Estimates from a network trained on simulations for known or invented materials

ML-r2SCAN+U run on SmCrO3 [No. 62] (remark: without LO-TO splitting) finished: top optical phonon = 709 cm⁻¹
ML-HSEsol run on Rb8SnPd3I8Cl16 [I4/mmm] (remark: without LO-TO splitting) finished: top optical phonon = 374 cm⁻¹
ML-r2SCAN meta-GGA run on Y4Ge2BiAs [Pm] (remark: without LO-TO splitting) finished: top optical phonon = 216 cm⁻¹
ML-r2SCAN meta-GGA run on Ti2InBiPt2 [No. 122] (remark: without LO-TO splitting) finished: top optical phonon = 243 cm⁻¹
ML-r2SCAN meta-GGA run on TiZnCu4Te6 [No. 58] (remark: without LO-TO splitting) finished: top optical phonon = 248 cm⁻¹
ML-r2SCAN+rVV10 run on H14C3S3N8O3 [No. 2] (remark: without LO-TO splitting) finished: top optical phonon = 3775 cm⁻¹
ML-r2SCAN meta-GGA run on NbWReS6 [P21/m] (remark: without LO-TO splitting) finished: top optical phonon = 455 cm⁻¹
ML-r2SCAN+U run on BaCaSc4O8 [No. 162] (remark: without LO-TO splitting) finished: top optical phonon = 689 cm⁻¹
ML-r2SCAN+rVV10 run on PbDy2Te4 [No. 62] (remark: without LO-TO splitting) finished: top optical phonon = 159 cm⁻¹
ML-r2SCAN+rVV10 run on Ba2AlSe3 [No. 167] (remark: without LO-TO splitting) finished: top optical phonon = 411 cm⁻¹
ML-r2SCAN meta-GGA run on RbGaSiO4 [P31c] (remark: without LO-TO splitting) finished: top optical phonon = 1075 cm⁻¹
ML-r2SCAN meta-GGA run on ZnZrSb2O6 [P1] (remark: without LO-TO splitting) finished: top optical phonon = 744 cm⁻¹